Surrogate-model predictions

Within surrogate HSE06, O occupying one Hf site as a nearest neighbour of substitutional Si on the Hf site in polar orthorhombic HfO2 is found to have a pair binding energy for a Fermi level at the host's own trapped hole's level of 0.73 eV.
Vanadium diffusing interstitially in 4H-SiC (q=0) was studied in ML-estimated DFT-r2SCAN, where its migration barrier equals 2.8 eV.
Within estimated HSE06, Ag on Si's site next to P on Si's site in diamond cubic Si (remark: shallow levels aren't counted) is found to have a transition level above valence band (0/-1) of 0.85 eV.
Within surrogate HSE06, substitutional As on the N site with an extra Al atom between lattice sites as its nearest neighbour in wurtzite AlN is found to have a reaction energy gain for As_N(0) + Al_i(-1) → As_N–Al_i(-1) of 0.78 eV.